Surrogate-model predictions

[ML-predicted r²SCAN+rVV10] cubic silver(111) on a hexagonal tantalum disulfide (0001) substrate: separation work = 1.28 J/m^2
[ML-predicted r²SCAN+rVV10] orthorhombic tantalum monoboride (001) on a cubic barium selenide (100) substrate (remark: this method failed a lab check: work of separation): separation work = 0.89 J/m^2
[ML-predicted r²SCAN+rVV10] Fd-3m LaPt2(111) on Cmc21 Si2N2O(100) (remark: this method failed a lab check: work of separation): separation work = 3.97 J/m^2
[ML-predicted r²SCAN+rVV10] Fm-3m ThN(111) on P21/c MoO2(100): separation work = 3.24 J/m^2
[ML-predicted r²SCAN+rVV10] cubic magnesium oxide (100) on a tetragonal iron trigallide (001) substrate: separation work = 0.81 J/m^2
[ML-predicted r²SCAN+rVV10] hexagonal manganese arsenide (10-10) on a cubic YNi2(100) substrate: separation work = 2.55 J/m^2
[ML-predicted r²SCAN+rVV10] I4/mcm Cr5B3(001) on Cmc21 Bi2GeO5(110) (remark: this method failed a lab check: work of separation): separation work = 2.82 J/m^2
[ML-predicted r²SCAN+rVV10] antimony(0001) coating on Sn-terminated 211 MAX-structured titanium tin carbide (0001) (remark: this method has passed no lab check, and failed one on pairs that react): ideal work of separation (W_sep) = 0.63 J/m^2